amorphous Hf22Se22Te56
functional: ML-DFT-r2SCAN
remark: a learned potential made the glass
static relative permittivity ε_r: 22.3

Sn1 Te3 Zr1 (001) surface in Pnma, from the bulk band edges
functional: ML-DFT-HSE06
VBM depth below vacuum: 4.93 eV

ordered Sr0.5Ca0.5P in P-62m, selenium at the phosphorus position
functional: ML-r2SCAN+rVV10 with HSE06 band edges
remark: further charges may be stable
(+1/0) thermodynamic transition level above the valence band edge: 0.18 eV

largely disordered PbBe–amorphous HfO2 interface, with 7 interfacial O atoms per nm²
functional: ML-DFT-r2SCAN
remark: a learned potential made the glass; this method failed a lab check
gate electrode EWF: 4.21 eV

InxGa1−xP (x = 0.875)/AlAs heterostructure, coherently strained to (001)-oriented GaP
functional: ML-HSE06+SOC
remark: this method failed a lab check
VBM of In0.875Ga0.125P relative to AlAs: 0.21 eV

Al2 As4 Mg1 Si1 in Pmc21, neutral magnesium monovacancy, Mg-rich
functional: ML-r2SCAN+rVV10
formation energy E_f: 3.93 eV

As5 Ga3 In3 K1 Te2 in Pm
functional: ML-DFT-r2SCAN
mean κ_lat at 300 K with no phonon–isotope scattering (r2SCAN phonon BTE): 2.21 W/m-K

Ag1 Ni2 Se3 in P-3m1
functional: ML-DFT-r2SCAN
predicted band gap E_g: 0.00 eV